## (La2O3)0.328(SiO2)0.54(Al2O3)0.131 glass
ML-DFT (r2SCAN) results
remark: a learned potential made the glass
predicted gap with tail states: 4.47 eV